Rough figures, taken from calculations and perturbed at random

[approximate r2SCAN] Al2O3 in C2/m, interstitial N diffusion, θ-phase, charge -3: hopping barrier for long-range diffusion (along [0 1 0]) = 1.6 eV
[approximate HSE06] C in Fd-3m, interstitial K atoms with charge +1, diamond-cubic: kinetic barrier to long-range diffusion (in all three dimensions) = 2.88 eV
[approximate r2SCAN] TaC in Fm-3m, Re on the Ta site paired with a Ta vacancy, rock-salt (remark: The lowest form has the vacancy as far from the guest as the definition allows, so they may repel, and be kept together only by the definition): migration barrier (in all three dimensions) = 4.57 eV
[approximate HSE06] zinc-blende CdTe, Zn interstitial carrying total charge +2: energy barrier for diffusion (excluding formation) (in all three dimensions) = 1.38 eV
[approximate r2SCAN] rhombohedral YOF, +1 state of Fe_i, unpaired electrons: 3: diffusion barrier (within the (0 0 1) plane) = 1.87 eV
[approximate r2SCAN] GeO2 in P3121, interstitial magnesium diffusion, α-quartz, charge +2: migration barrier (along [0 0 1]) = 0.27 eV
[approximate r2SCAN] monoclinic ZrO2, -5 state of Y substituting Zr and migrating via a Zr vacancy (remark: The guest and the vacancy have formal charges of one sign, so they may repel, and be kept together only by the definition): migration barrier (along [0 0 1]) = 2.64 eV
[approximate r2SCAN] YF3 in Pnma, H atom at an interstitial site in the +1 charge state, orthorhombic: migration barrier (within the (0 1 0) plane) = 0.6 eV